Estimates, from a fitted model

For each compound: ML-estimated energy gap [electronvolts]; ML-estimated heat of formation [eV per atom]
RbPr₀.₄₉Te₁.₅₁O₆ = 2.85 -1.74
Ba₆S₁₇Sb₆ = 2.12 -1.22
AgBaGdSe₃ = 2.10 -1.74
OSe = 3.07 -0.55
Lu₀.₅Yb₀.₅Te = 0.83 -1.62
Sn₀.₉₉Au₀.₀₁O₂ = 3.81 -1.98
AlCaCs₂F₉Mn = 6.93 -3.56
BrSY = 3.85 -2.33
arsenopyrite-type RuSSb = 0.94 -0.47
Ba₁.₆Sr₀.₄ScSbO₆ = 4.12 -3.05
F₄H₄NTl = 5.09 -1.31
Co2Si0.94Ge0.06O4 = 3.77 -2.07
GeIn₂MgS₄Te = 2.06 -0.77
BrPb₄S₈Sb₃ = 1.48 -0.45
K₀.₆Na₀.₄O₈S₂Sb = 4.50 -1.66
CsYS2 (P21/c) = 3.85 -2.17
Zn0.98Fe0.02O = 3.33 -1.80
BiHgRbTe₃ = 0.78 -0.46
GdFeBr = 0.69 -0.99
Na0.46K0.54AsSe2 = 1.88 -0.63
Sb₀.₇₅Bi₀.₂₅SI = 1.71 -0.34
N0.99C0.01 = 7.98 0.16
CuGaS0.99Se1.01 = 2.10 -0.66
Zn0.31S0.55Sc0.45As0.69 = 0.90 -1.16